Neural-network predictions (not first-principles results).

Q: What does ML-r2SCAN with HSE06 band edges give for Ni3Si on Ga2AsP(001) (remark: this method failed a lab check)?
A: The electron barrier is 1.10 eV.

Task: estimate the ML-r2SCAN+rVV10 result for glassy (SiO₂)₀.₅₅₂(Sc₂O₃)₀.₁₄₉(CaO)₀.₂₉₉ (remark: a learned potential made the glass).
Answer: density 2.93 g/cm³

Q: What does ML-r2SCAN+rVV10 give for Mn4Se3S (R3m)?
A: The mean lattice thermal conductivity with one isotope of each element at 300 K by the Boltzmann equation in r2SCAN is 6.4 W/(m K).

Task: estimate the ML-r2SCAN and r2SCAN+rVV10 result for P3H4KN7O (P21).
Answer: electronic permittivity 2.92

Q: What does ML-r2SCAN give for a (113)-oriented surface of Nb2 Ni6 O9 (P1̄)?
A: The surface energy is 1.03 J/m2.

Q: What does ML-r2SCAN+U give for Cu2 O9 Pb1 Se3 (P1̄)?
A: The mean electron effective mass is 14.7 m_e.

Q: What does ML-r2SCAN give for MoCrPd6 (P4/mmm)?
A: The predicted band gap is 0.00 eV.

Task: estimate the ML-r2SCAN+U result for Mn1 O32 Sr7 Ta1 W7 (P1).
Answer: bulk modulus 73 GPa

Task: estimate the ML-r2SCAN+rVV10 with HSE06 band edges result for the TeO₂(101)–Be(0001) interface.
Answer: electron barrier 1.72 eV

Task: estimate the ML model of a dielectric-dependent hybrid+SOC result for the β-Al₀.₅Ga₁.₅O₃–β-Al₁.₅In₀.₅O₃ heterointerface on β-In₀.₂₅Ga₁.₇₅O₃(001) (remark: this method failed a lab check).
Answer: electron barrier from the first layer into the second 0.50 eV

Task: estimate the ML-r2SCAN on a learned potential's paths result for Ag interstitial migration in Ag2 Ga2 In1 (C2/m) (path: the easiest).
Answer: migration barrier 0.15 eV

Q: What does ML-r2SCAN+rVV10 give for the RuB₂(110)–Pd(111) interface (remark: this method failed a lab check)?
A: The work of separation is 4.13 J/m².

Q: What does ML-r2SCAN give for As1 Cs1 Ga1 (C2/m)?
A: The mean electron effective mass is 0.33 m_e.

Q: What does ML-r2SCAN+rVV10 with HSE06 band edges give for a Sb antisite on the Al site in Al4 As1 Sb3 (I4̄2m) (growth conditions giving the lowest defect formation energy) (remark: further charges may be stable)?
A: The formation energy with Fermi level in mid gap is 1.62 eV.

Q: What does an ML model of a learned potential give for glassy (SiO₂)₀.₆₈₄(Al₂O₃)₀.₂₁₁(La₂O₃)₀.₁₀₅?
A: The density is 3.11 g/cm³.

Task: estimate the ML-r2SCAN result for B1 Be2 Li1 O4 (Pmn2₁).
Answer: mean electron effective mass 0.60 m_e